A fitted model's guesses for materials that may not exist.

With ML-r2SCAN+rVV10, we obtain for monoclinic CsKHfTe₃ (space group C2/m) an electron effective mass of 1.3 m0.